# Machine-learning estimates (not first-principles results)

| compound | space group | method | result |
|---|---|---|---|
| Ba2Ta2O5Bi | P4/mmm, #123 | ML-r2SCAN meta-GGA | maximum plasma frequency 4.09 eV |
| Ti(NO4)F | C2/c | ML-HSE06 hybrid DFT | electronic polarisability 8.1 Å³ per formula unit |